Surrogate-model predictions for possibly hypothetical materials:

According to ML-r²SCAN with HSE06 band edges, Al on Ga's site in GaAlSb2 in I-42d (in the growth that favours it most) (remark: further charges may be stable) has a defect formation energy with E_F halfway between the VBM and CBM of 0.01 eV. At the ML-r²SCAN+rVV10 with HSE06 band edges level, Si on Sb's site in GeSb2Te4 in R3m (in the growth that favours it most) (remark: further charges may be stable) shows a defect formation energy with E_F halfway between the VBM and CBM of 0.10 eV. At the ML model of the study of a defect (r²SCAN+rVV10, against HSE06's band edges) level, an interstitial H atom in cubic ordered Cd₀.₈₇₅Zn₀.₁₂₅Te in F-43m, #216 (remark: further charges may be stable) shows an energy of formation of the defect with the Fermi energy at the gap centre, in the growth limit that favours it of 1.92 eV. According to an ML model of the study of a defect (r²SCAN, against HSE06's band edges), an interstitial H atom in tetragonal Ag₂CuPS₄ in I-4, #82 (remark: further charges may be stable) has an energy of formation of the defect with the Fermi energy at the gap centre, in the growth limit that favours it of 1.76 eV. At the ML-r²SCAN with HSE06 band edges level, substitutional vanadium on the Zr site in tetragonal BaZrN₂ in P4/nmm, #129 (in the growth that favours it most) (remark: further charges may be stable) shows a defect formation energy with E_F halfway between the VBM and CBM of 0.71 eV. According to ML-r²SCAN with HSE06 band edges, substitutional C on the O site in tetragonal Ra₆Bi₂O₁₁ in I-4, #82 (in the growth that favours it most) (remark: further charges may be stable) has a defect formation energy with E_F halfway between the VBM and CBM of 5.95 eV. At the ML-r²SCAN with HSE06 band edges level, a F self-interstitial in hexagonal cesium tetrafluoroaluminate in P-62m, #189 (in the growth that favours it most) (remark: further charges may be stable) shows a defect formation energy with E_F halfway between the VBM and CBM of 0.77 eV. According to an ML model of the study of a defect (r²SCAN+rVV10, against HSE06's band edges), substitutional Rh on the vanadium site in orthorhombic vanadium(V) oxide in Pnma, #62 (remark: further charges may be stable) has an energy of formation of the defect with the Fermi energy at the gap centre, in the growth limit that favours it of 2.10 eV.